crystal & symmetry & system & functional & remark & result \\
\hline
C$_{18}$H$_{16}$N$_{2}$S$_{3}$ & C2, #5 & (001) facet & ML-r2SCAN+rVV10 & - & ionization potential 4.9 eV \\
TiCu & P4/mmm & (110) surface & ML-r²SCAN & - & adsorption energy of S by r2SCAN -3.4 eV \\
Fe7As17 & C2/m & (112) surface & an ML model of the study of adsorption in HSE06 (starting from r2SCAN's structures) & - & adsorption energy of H by HSE06 -0.2 eV \\
TiV$_{2}$O$_{7}$ & Pa$\bar{3}$, #205 & titanium-site nickel ($\mathrm{Ni_{Ti}}$) & an ML model of the study of a defect (r2SCAN, against HSE06's band edges, with one trapped carrier's self-interaction removed) & further charges may be stable & defect's formation energy in mid-gap, under the growth that favours it 1.6 eV \\
CCo$_{2}$PrSi$_{2}$(101) surface & No. 123 & - & ML-r²SCAN & - & surface energy 1.7 J/m2 \\
Mo$_{3}$Bi & Pmma, #51 & (001) facet & ML-r2SCAN+rVV10 & - & surface energy 0.2 J/m2 \\
Th$_{4}$CdGa$_{3}$ & Imm2, #44 & (011) facet & an ML model of the study of adsorption in HSE06+D4 (starting from r2SCAN's structures) & - & adsorption energy of H by HSE06+D4 -1.0 eV \\
Mg$_{2}$PtGa$_{3}$ & Cmcm, #63 & (010) facet & ML-RPBE & - & adsorption energy of H by RPBE 0.1 eV \\
melt-quenched amorphous Nb$_{0.83}$Ta$_{0.1}$Zr$_{0.07}$O$_{2.465}$ & - & - & ML-r²SCAN & a learned potential made the glass & static dielectric constant 24 \\
RbCoPaS$_{3}$ & Cmcm, #63 & - & ML-r²SCAN & - & estimated band gap 0.0 eV \\
melt-quenched amorphous SiYTaO$_{x}$N$_{y}$ (Si:Y:Ta = 58:27:15, O:N = 92:8) & - & - & ML-r²SCAN & a learned potential made the glass & estimated gap with tail states 3.6 eV \\
interface of β-(Al$_{0.125}$Ga$_{0.875}$)$_{2}$O$_{3}$ with β-Al$_{0.5}$In$_{0.5}$GaO$_{3}$, coherently strained to ($\bar{2}$01)-oriented β-Ga$_{2}$O$_{3}$ & - & - & an ML model of a dielectric-dependent hybrid + spin-orbit coupling & this method failed a lab check & hole barrier from the first layer into the second -0.4 eV \\
In2Sn7Bi7B7S31 & P21 & - & ML-r2SCAN+rVV10 & - & hole mass 2.3 m_e \\
Ba$_{3}$Co$_{6}$GeAs$_{4}$P$_{3}$ & P6/mmm, #191 & - & ML-r²SCAN & - & estimated band gap 0.0 eV \\
Si$_{3}$N$_{4}$ & Fd$\bar{3}$m, #227 & nitrogen-site carbon (CN), in the growth that favours it most & ML-r2SCAN with HSE06 band edges & further charges may be stable & formation energy with Fermi level in mid gap 2.4 eV \\
CdFeTe$_{2}$ & P$\bar{4}$m2, #115 & - & ML-r2SCAN+rVV10 & - & estimated band gap 0.7 eV \\
single-layer tin selenide/silver (111) interface & - & - & ML-r2SCAN+rVV10 with HSE06 band edges & this method failed a lab check & electron barrier 0.7 eV \\
Cs3Pb2Cl7 & I4/mmm & - & ML-r2SCAN+rVV10 & - & electron effective mass 0.4 m_e \\
V$_{3}$Cu$_{3}$BiAs$_{2}$ & P$\bar{1}$, #2 & - & ML-r²SCAN & without LO-TO splitting & highest zone-center phonon 277 cm-1 \\
ZnSiAs2 & I-42d & (110) surface & ML-r²SCAN & - & surface energy 0.8 J/m2 \\
P63/mmc BN(0001) on P63/m Ca5P3O12F(11-20) & - & - & ML-r2SCAN+rVV10 & this method failed a lab check & work of separation 0.4 J/m² \\
Ca$_{2}$YPO$_{6}$ & P2$_{1}$/c, #14 & - & an ML model of an optimally tuned hybrid with spin-orbit coupling & - & estimated band gap 7.8 eV \\
I4$_{1}$/amd scandium phosphate (100) covered by Cmcm calcium sulfate (100) & - & - & ML-r2SCAN+rVV10 with HSE06 band edges & - & valence offset (film less substrate) -0.1 eV \\
Ba3Fe2Ge4O14 & C2 & - & ML-HSE06 & - & electronic permittivity 3.5 \\